ML estimates for real and hypothetical materials:

Calculations on B and Ni on each other's sites in Ni2B [Fm-3m] (charge: 0) with ML-r2SCAN yield an energy required to interchange two atoms on nearby lattice sites of 3.79 eV. Calculations on a neutral O vacancy in CoMoSnO6 [P21212] (O-rich) with ML-r²SCAN+U+rVV10 yield a formation energy E_f of 3.97 eV. With ML-HSE06, we obtain for C12H26As2O10 [P-1] an estimated energy gap of 6.44 eV. Calculations on Tc in Cu at 700 K with ML-r2SCAN yield a free energy change per solute atom on segregation from the bulk to grain boundaries of -0.30 eV. With ML-r²SCAN+rVV10, we obtain for P63/mmc AgCoO2(0001) on P-6m2 MoP(10-10) (remark: this method failed a lab check) a work of separation of 2.13 J m⁻². Calculations on the (01-14) surface of Y6CuTe5 [P-3m1] with ML-RPBE yield a hydrogen adsorption energy calculated with the RPBE functional of -0.49 eV. Calculations on the (10-10) SiMnN2 surface [P63mc] with ML-r2SCAN yield a F adsorption energy (r2SCAN) of -1.55 eV. With ML-r2SCAN, we obtain for a ScGe/GaSb (001) stack a specific interface energy γi of 0.32 J m⁻². With ML-r2SCAN, we obtain for RbK(ClO4)2 [Pnma] a CBM effective mass of 0.61 m_0. With ML-HSE06, we obtain for W3Cl4O6F2 [P-3m1] an estimated energy gap of 3.12 eV. Calculations on Sr5AlTe17Rh6 [C2/m] with ML-r2SCAN yield a formation energy of -0.89 eV/atom. Calculations on the (10-11) Mg2WIr3 surface [R-3m] with ML-r2SCAN yield a work function of 3.78 eV.